Predictions of a model fitted to DFT for possibly hypothetical materials (not simulated directly)

| Formula | Theory | Remark | Interfacial work of separation [J/m^2] |
|---|---|---|---|
| barium molybdate (001) with a CdZnTe$_{2}$(100) [zincblende (110)] overlayer | ML-r2SCAN+rVV10 | this method failed a lab check | 0.35 |